Estimates for ideal, clean interfaces

At the ML-r2SCAN+rVV10 level, a film of hexagonal MoC(11$\bar{2}$0) on tetragonal Ta$_2$Ni(211) shows a work of separation of 5.2 J m-2.